crystal	space group	functional	remark	result
Ta3Sn on O-terminated diamond(111)	-	ML-r2SCAN with HSE06 band edges	this method failed a lab check	electron barrier 3.5 eV
orthorhombic Pd₂RhCu₄	Immm	ML-DFT-r2SCAN	-	plasma frequency 4.7 eV